Moreover, Cu0.3168Ag0.0032Bi2Se3 has an ML-estimated band-gap energy of 0.49 eV.

The tabulated ML-estimated m_e* of Tm2Si3Hg3As8 is 0.043 m₀.